Estimates, from a fitted model

Columns: ML-estimated band gap [eV]; ML-estimated highest zone-center phonon frequency [cm⁻¹]
K6Ta1.3Nb2.7S25, 1.96, 530
Ag3S4Sb (space group P-43m), 1.40, 354
CuKS4Sc2, 1.76, 365
BFeO5Sn (space group P2/m), 2.51, 1183
MnO9Sb2Sr3, 2.87, 744
Cs2Ru0.9Sn0.1Cl6, 1.60, 360
AsCoKO3, 2.54, 773
AsClO4PrSb, 2.89, 682